Machine-learning estimates, not calculations

With ML-estimated HSE06, we obtain for the Se-vacancy pair (Se_O–V_Hf) in ferroelectric orthorhombic hafnium dioxide (remark: shallow levels aren't counted) a (2+/0) CTL above the VBM of 2.08 eV.